Within ML-r2SCAN meta-GGA, the Ti₄FN₅(101̄4) surface (#166) is found to have an E_surf of 1.0 J/m2.
amorphous Si₁₉.₂Al₁₀.₉Ta₆.₂O₅₁N₁₂.₈ was studied in ML-r2SCAN meta-GGA (remark: a learned potential made the glass), where its energy of formation per atom equals -2.5 eV atom⁻¹.
BaIn10Mg2 (Fmmm) was studied in ML-r2SCAN meta-GGA, where its estimated band-gap energy equals 0.0 eV.
Ni₃Fe₂W(PO₄)₆ (#1) was studied in ML-r2SCAN+U, where its K0 equals 124 GPa.
amorphous Ti46Ga25In20Zr9 oxide was studied in ML-r2SCAN+rVV10 (remark: a learned potential made the glass), where its E equals 118 GPa.
ScAu3 (P4/mmm) was studied in ML-r2SCAN meta-GGA, where its estimated band-gap energy equals 0.0 eV.
CdBi₄Ti₂Sn₂O₁₅ (#36) (temperature: 300) was studied in ML-r2SCAN meta-GGA, where its mean κ_lat at 300 K with no phonon–isotope scattering (r2SCAN phonon BTE) equals 1.2 W/m·K.
Within ML-r2SCAN meta-GGA, Li₈Zn₃Ge₄S₁₅ (#31) is found to have a hole eff. mass of 1.8 m0.
amorphous Zn₁₉.₁P₁₄.₁Ga₅O₆₁.₈ was studied in ML-r2SCAN+rVV10 (remark: a learned potential made the glass), where its gravimetric density equals 4.0 g/cm³.
NaSrGaF₆ (#19) was studied in ML-r2SCAN meta-GGA, where its K0 equals 53 GPa.
Within ML-r2SCAN with HSE06 band edges, the point defect Ir_Ge in Ge₇Si₂₅ (#1) (remark: further charges may be stable) is found to have an acceptor ionization energy (1-/0) of 0.8 eV.
Ca₇Ge₃Te₃CO₂₄ (#15) was studied in ML-r2SCAN meta-GGA, where its conduction-band effective mass equals 0.6 m0.